Learned estimates of DFT results for known or invented materials (not first-principles results).

Crystal, Symmetry, Case, Method, Remark, Result
Ge4BiTePd4Au, "Cmmm, orthorhombic", -, ML-r²SCAN, -, estimated band gap 0.00 eV
Y3Si3Ir6W, F-43m, -, ML-r²SCAN, -, estimated band gap 0.00 eV
Li3Dy3Ge3Te10Pb4Se3, "P-1, triclinic", -, ML-r²SCAN and r²SCAN+rVV10, -, static dielectric constant 54.1
Hf3ScSi6Ge2, "I4/mmm, tetragonal", -, ML-r²SCAN, -, shear modulus 98 GPa
monoclinic SrBi2O4 (100)/cubic BaSnO3 (100) heterojunction, -, -, ML-r²SCAN+rVV10 with HSE06 band edges, -, valence offset (film less substrate) 0.60 eV
amorphous Si0.59Al0.41O0.99N0.53, -, -, ML-r²SCAN, a learned potential made the glass, formation energy -2.26 eV/atom
V2Ni5Fe2, "P-1, triclinic", -, ML-r²SCAN, -, estimated band gap 0.00 eV
α-In2Se3 monolayer (tetrahedral In down)/TiS2 interface, -, -, ML-r²SCAN+rVV10, -, unrelaxed work of separation 0.24 J/m²
La2ScNi6Sb2P4, P3m1, -, "ML-r²SCAN, quasi-harmonic to first order", -, mean linear thermal expansion at 300 K by r2SCAN 12.2 10⁻⁶/K
Ga0.8125In0.1875As/Mg0.9375Zn0.0625S interface on GaAs(001), -, -, ML-HSE06+SOC, this method failed a lab check, hole barrier from the first layer into the second 2.47 eV
FeScSe3, "Fmm2, orthorhombic", -, ML-r²SCAN+rVV10, -, bulk modulus 46.3 GPa
(20-23)-oriented K15ScCu5O12 surface, "P63/mmc, hexagonal", -, ML-r²SCAN, -, surface energy 0.37 J/m2
amorphous Te59S19Sb14Ge8, -, -, ML-r²SCAN with HSE06's shift, a learned potential made the glass; this method failed a lab check, estimated Tauc gap 0.70 eV
Cd(0001) on NaTaO3(010) (orthorhombic perovskite structure), -, -, ML-r²SCAN+rVV10, this method failed a lab check, work of separation 0.45 J/m²
Ba3CaAc8Cu4O20, "Pm, monoclinic", -, ML-r²SCAN+U, -, estimated band gap 1.86 eV
SrAu2F12, P-4m2, "(113) surface, from the bulk band edges", ML-HSE, -, ionization potential 11.13 eV
Ti4C3, C2/m, (100) surface, ML-r²SCAN+rVV10, -, work function 4.39 eV
(0 0 1)-oriented Y3Co surface, "Cmcm, orthorhombic", -, ML-RPBE, -, adsorption energy of COOH by RPBE -2.60 eV
MoP2, "Pm, monoclinic", -, ML-GGA-PBEsol, -, shear modulus 124 GPa
Pd5Ni6Zn, "Immm, orthorhombic", -, ML-r²SCAN, -, formation energy -0.02 eV/atom
Nb6C5–GaSb (100) interface, -, -, ML-r²SCAN, -, interface energy 1.35 J/m²
amorphous Sb34As30S28Ga8, -, -, an ML model of a learned potential, -, density 4.85 g/cm³
(01-12)-oriented MgCd4Ga3P3S5 surface, "P3m1, trigonal", -, ML-r²SCAN+rVV10, -, surface energy 0.72 J/m2
(1 5 1)-oriented CaCu2Al3 surface, "Cmcm, orthorhombic", -, ML-LDA, -, surface energy 1.37 J/m2
Mn4Sn2Ge3Mo6, "P21, monoclinic", -, ML-r²SCAN, -, plasma frequency 1.80 eV
"interface between AlAu and Al2O3, interfacial oxygen 2 nm⁻²", -, -, ML-r²SCAN, a learned potential made the glass, unrelaxed work of separation 2.34 J/m²
MgSnSb2, "I-42d, tetragonal", "O_Sb, Δμ at the growth limit of lowest defect ΔH_f", ML-r²SCAN+rVV10 with HSE06 band edges, further charges may be stable, formation energy with Fermi level in mid gap 2.85 eV
MgIn2TiO6, "R3, rhombohedral", -, ML-r²SCAN, -, static dielectric constant 17.1
Sr2Fe2O2Te3, "C2/m, monoclinic", for T = 300 K, ML-r²SCAN+rVV10, -, isotopically pure lattice thermal conductivity 2.04 W/(m K)
GaAl2As3, "Cc, monoclinic", Sn_Ga, ML-r²SCAN with HSE06 band edges, further charges may be stable, transition level above valence band (+1/0) 1.95 eV
V2NiBr6F2, "P21/c, monoclinic", -, ML-r²SCAN+U, -, bulk modulus 17.2 GPa
hexagonal PbI2 (0001)/2H-AgAlO2 (11-20) heterojunction, -, -, ML-r²SCAN+rVV10 with HSE06 band edges, -, valence offset (film less substrate) -0.71 eV